ML-r²SCAN predicts that the Co_Ta + Ta_Co antisite pair in orthorhombic Ta12Mn4NbCo21 (space group Imm2) (charge: 0) has an E_f (close antisite pair) of 0.50 eV.
ML-r²SCAN gives the La_Ta + Ta_La antisite pair in orthorhombic LaTa3O9 (space group Pnma) (charge: 0) an E_f (close antisite pair) of 5.00 eV.
ML-r²SCAN predicts that the Sb_Na + Na_Sb antisite pair in hexagonal sodium zinc antimonide (space group P63/mmc) (charge: 0) has an E_f (close antisite pair) of 3.28 eV.
ML-r²SCAN gives the Pd_Sb + Sb_Pd antisite pair in milotaite (PdSbSe) (charge: 0) an E_f (close antisite pair) of 2.50 eV.
ML-r²SCAN gives the Al_Mn + Mn_Al antisite pair in hexagonal Mn3Al2Ga (space group P63/mmc) (charge: 0) an E_f (close antisite pair) of 0.58 eV.
ML-r2SCAN+rVV10 gives the Cd_Mg + Mg_Cd antisite pair in rhombohedral MgCd4Se5 (space group R3m) (charge: 0) an E_f (close antisite pair) of -0.07 eV.
ML-r²SCAN gives the Tl_P + P_Tl antisite pair in triclinic TlHP2O6 (space group P-1) (charge: 0) an E_f (close antisite pair) of 3.79 eV.
ML-r²SCAN gives Fe and Mn on each other's sites in MnFeSc2O6 (space group R3m) (charge: 0) an E_f (close antisite pair) of 0.02 eV.